Output of a DFT surrogate for real and hypothetical materials (not calculations):

CaYb₃Mn₅F₂₇ [P-3m1] by ML-r2SCAN+U (remark: without LO-TO splitting) -> highest phonon wavenumber at q = 0 (without LO–TO splitting) 646 cm⁻¹